# Neural-network predictions for materials that may not exist (not calculations)

MnPd7Ga2 (space group I4/mmm, no. 139) was studied in ML-r²SCAN, quasi-harmonic to first order, where its mean linear thermal expansion at 300 K by r2SCAN equals 12.8 10⁻⁶/K. Within ML-r²SCAN, an isolated Zr impurity in aluminum (Al) (space group Im-3m, no. 229) is found to have a heat of solution from its element of -1.20 eV. Within ML-r²SCAN, MgSb2(PO4)2(OH)2 (space group P1) is found to have a hole mass of 2.23 m_e. Within ML-r²SCAN with HSE06 band edges, YZn12 on AlGaAs2(001) (remark: this method failed a lab check) is found to have an electron barrier of 0.77 eV. A dilute Ag solute in Cd (space group I41/amd) was studied in ML-r²SCAN, where its heat of solution from its element equals 0.21 eV. Li3PrO3 (space group P63/mmc, no. 194) was studied in ML-r²SCAN, where its formation energy equals -2.48 eV per atom. Within ML-r²SCAN, La6TlHg2 (space group I4/mcm, no. 140) is found to have a phonon-limited resistivity at 300 K of 190 μΩ cm. Within ML-r²SCAN, a-HfO2 with a Ru3Tc overlayer, with 4.5 O/nm² at the interface (remark: a learned potential made the glass; this method failed a lab check) is found to have an effective work function of 4.79 eV.